Neural-network predictions for possibly hypothetical materials (not simulated directly):

ML-DFT (r2SCAN) run on Ir₃Sc₂Si in No. 166 finished: plasma frequency = 4.19 eV
ML-DFT (r2SCAN) run on Y₂Sr₃O₇ (103) surface in No. 139 finished: work function = 4.39 eV
ML-r2SCAN+rVV10 run on NbS₂Br₂ homobilayer (remark: this method failed a lab check) finished: work of separation = 0.224 J/m²
ML-HSE06 + spin-orbit coupling run on InₓGa₁₋ₓAs (x = 0.5)/GaAs₁₋ₓSbₓ (x = 0.375), pseudomorphic on GaAs(001) (remark: this method failed a lab check) finished: electron barrier from the first layer into the second = 0.46 eV
ML-r2SCAN+rVV10 run on NbN(100)–1L BiOI interface finished: unrelaxed work of separation = 0.69 J/m²
ML-DD-r2SCANH run on Ge₆B₇P₇H₃₆ in No. 160 finished: predicted band gap = 6.97 eV
ML-r2SCAN+rVV10 run on KRhSe2 in R-3m finished: mean electron mass = 0.37 electron masses
ML-r2SCAN+rVV10 run on S₅₃Se₁₀Si₇Te₃₀ glass (remark: a learned potential made the glass) finished: density = 3.61 g/cm³
ML-r2SCAN on a learned potential's paths run on CaSnSi3O9 in P-6c2, Ca migration by the vacancy mechanism, charge: 2, path: the easiest finished: migration barrier = 1.83 eV
ML-r2SCAN+rVV10 run on La₄GeTe₃ (001) surface in No. 139 finished: surface energy = 0.65 J/m²
ML-DFT (r2SCAN) run on InRhNiGa in No. 10 finished: energy of formation = -0.40 eV per atom
ML-r2SCAN+rVV10 with HSE06 band edges run on Cu(111)/Li₃PO₄(110) stack finished: electron barrier = 4.76 eV
ML-DFT (r2SCAN) run on Cu₃SrO₄ (001) surface in No. 65, from the bulk band edges finished: ionization potential = 2.15 eV
ML-r2SCAN+rVV10 run on Tl3CdCl5 in C2/m (remark: without LO-TO splitting) finished: top optical phonon = 241 cm⁻¹
ML-DFT (r2SCAN) run on BaSbTe₃ in No. 31 finished: plasma frequency = 2.54 eV
ML-rev-vdW-DF2 run on TcLuS₅ in No. 190 finished: predicted band gap = 0.00 eV
ML-r2SCAN with hybrid band edges run on a-Ta₀.₈Ti₀.₂O₂.₀₆N₀.₂₃/4H-SiC interface (remark: a learned potential made the glass; this method failed a lab check) finished: electron barrier = -0.02 eV
ML-r2SCAN with hybrid band edges run on amorphous Si0.9Zn0.1O1.9 on InGaAs2 (remark: a learned potential made the glass; this method failed a lab check) finished: electron barrier = 4.12 eV
ML-r2SCAN+rVV10 run on Si₃MoSe₄S₄ in No. 4, T = 300 K finished: isotopically pure lattice thermal conductivity = 6.7 W/(m K)
ML-r2SCAN with HSE06's shift run on As₂₈Sb₄₆Te₂₆ glass (remark: a learned potential made the glass; this method failed a lab check) finished: predicted Tauc gap = 0.34 eV
ML-DFT (r2SCAN) run on Al₀.₆Lu₀.₂₈Si₀.₀₆Mg₀.₀₆O₁.₅ glass (remark: a learned potential made the glass) finished: static dielectric constant = 10.0
ML-DFT (r2SCAN) run on amorphous SiO₂/HfO₂ with a mixed-oxide dipole layer (50% Gd, 50% La, 3.6×10¹⁴ cations/cm²) (remark: a learned potential made the glass; this method failed a lab check; the HfO2 is largely crystalline) finished: threshold shift = -0.561 V
ML-RPBE run on RuY₄Ge₈ (001) surface in No. 25 finished: adsorption energy of N by RPBE = -0.20 eV
ML-DFT (r2SCAN) run on ScCrO₃ in No. 10 finished: energy of formation = -3.10 eV per atom